Estimates, from a fitted model

For each compound: ML-estimated characteristic Debye temperature [K]; ML-estimated bulk modulus [GPa]
Re3Ni7 | 420 260
P63/mmc Na0.6Co0.92Cd0.08Br2 | 150 18.1
Pca21 SnNiS | 350 106
Co4EuAs12 | 360 115
Os2Ba2O7 | 320 104
AgHoTe2 | 180 45.2
TiIrLa | 190 105
MgSrP3 | 380 55
Ni0.3Pt0.7 | 290 252
W2Fe3ScLa4O18 | 400 148
HgZr2Te2 | 200 55
P63/m Br3Lu | 130 17.6
ZnErS | 300 79
Sr2YMoO6 | 460 137
EuGa3 | 250 56
Pm-3m Co0.495Al1.01Fe0.0099Ni0.4851 | 540 165
Au4AlLu | 190 132
PdTa | 290 210
O7Y2Zr2 | 580 167
LiN6 | 340 18.3
LiMg0.3Al0.7 | 490 39.9
PdNiCo2Al4 | 470 169
CuBaSb | 250 49.1
RuSi2 | 600 199
Rh2As | 330 197
SrGa0.93Pd0.07Ge | 270 51
Pm-3m Fe1.34Rh0.66 | 370 172
BiAg2 | 160 73
Pm-3m Pt3K | 220 133
Y3P | 290 62
CuPd2Hf | 290 168
Ba0.92Na0.08V2Ru2 | 230 81